Values estimated by a neural network

When the (001) Mn11Sb8 surface (Pnma) is calculated with ML-RPBE, the adsorption energy of OH by RPBE is -0.80 eV.

We ran ML-RPBE on the (01-18) BaGeB2O6 surface (R-3) and found that its adsorption energy of N by RPBE is 2.68 eV.

We ran an ML model of the study of adsorption in HSE06+D4 (starting from r2SCAN's structures) on the (11-20) Mn2TlGe6Pd24 surface (P3m1) and found that its adsorption energy of HCOO by HSE06+D4 is -1.64 eV.

We ran ML-RPBE on the (121) Zr10N8H surface (P-1) and found that its adsorption energy of N by RPBE is -2.15 eV.

We ran an ML model of the study of adsorption in HSE06+D4 (starting from r2SCAN's structures) on the (100) surface of InIr4B4 (P42/n) and found that its adsorption energy of S by HSE06+D4 is -1.08 eV.

When the (001) surface of Cu3Te4Pd2Au (C2/m) is calculated with ML-DFT-r2SCAN, the adsorption energy of H by r2SCAN is 0.27 eV.

When the (111) ZnRu4Zr3 surface (Amm2) is calculated with ML-DFT-r2SCAN, the adsorption energy of H by r2SCAN is -1.10 eV.

We ran an ML model of the study of adsorption in HSE06+D4 (starting from r2SCAN's structures) on the (301) Pd2Th2Sb surface (P4/mbm) and found that its adsorption energy of H by HSE06+D4 is -0.81 eV.